Machine-learning estimates for possibly hypothetical materials (not simulated directly):

Q: What does ML-r2SCAN+rVV10 with HSE06 band edges give for L12 CuAu3(110)/cuprite Cu2O(111) (remark: this method failed a lab check)?
A: The Schottky barrier height for electrons is 0.99 eV.

Task: estimate the ML-r2SCAN+rVV10 result for amorphous HfO2-doped La2O3 (24.6 mol% HfO2) (remark: a learned potential made the glass).
Answer: formation energy E_f -3.70 eV/atom

Q: What does an ML model of a dielectric-dependent hybrid + SOC give for the β-Ga1.25Al0.75O3–β-Ga1.75In0.25O3 heterointerface, pseudomorphic on β-Al0.25Ga1.75O3(010) (remark: this method failed a lab check)?
A: The barrier height for electrons going from β-Al0.75Ga1.25O3 to β-In0.25Ga1.75O3 is -1.04 eV.

Task: estimate the ML-r2SCAN+rVV10 result for Ag2 Ca2 Se6 U1 in C2/m.
Answer: hole effective mass 0.93 mₑ

Q: What does ML-HSE06 hybrid DFT give for Cd1 H1 Nb1 O6 Ti1 in R3?
A: The static εr is 30.2.

Task: estimate the ML-r2SCAN meta-GGA result for Eu1 Se5 in P6/mmm.
Answer: plasma energy 3.18 eV

Task: estimate the ML-r2SCAN+rVV10 result for P3 Sc4 Te1 in P63/mmc.
Answer: K0 96 GPa

Task: estimate the ML-HSE06 hybrid DFT result for a-Al0.53Si0.37Sr0.1O1.23N0.27 (remark: a learned potential made the glass).
Answer: predicted E_gap (incl. tail states) 4.45 eV

Task: estimate the ML-HSE06 hybrid DFT result for Ba11 Cu3 Ir2 Pb6 in Im-3m.
Answer: predicted VBM–CBM gap 0.00 eV

Q: What does ML-r2SCAN meta-GGA give for Fe3 I4 In1 in Im-3m?
A: The formation energy per atom is -0.05 eV/atom.

Q: What does ML-r2SCAN meta-GGA give for amorphous Al2O3 with a Cr3Rh metal gate, with 7 interfacial O atoms per nm² (remark: a learned potential made the glass; this method failed a lab check)?
A: The effective work function is 5.31 eV.

Q: What does ML-r2SCAN meta-GGA give for N2 P1 Rb1 in I-42d (temperature: 300)?
A: The isotope-pure κph at T = 300 K, averaged over directions (BTE, r2SCAN) is 12.6 W/m-K.

Q: What does ML-r2SCAN+rVV10 give for Cd2 F5 H4 N1 in P21/m?
A: The predicted VBM–CBM gap is 4.20 eV.

Task: estimate the ML-HSE06 hybrid DFT result for Al1 Nb1 Ti1 V1 in F-43m.
Answer: predicted VBM–CBM gap 0.00 eV

Task: estimate the ML-r2SCAN+rVV10 result for a-SiO2-SnO2 (27 mol% SnO2, balance SiO2) (remark: a learned potential made the glass).
Answer: volumetric mass density 3.21 g/cc

Task: estimate the ML-r2SCAN+rVV10 with HSE06 band edges result for P21/c LaTaO4(100) on Pnma SnSe(100), fit 2.
Answer: barrier height for holes going from LaTaO4 to SnSe -3.02 eV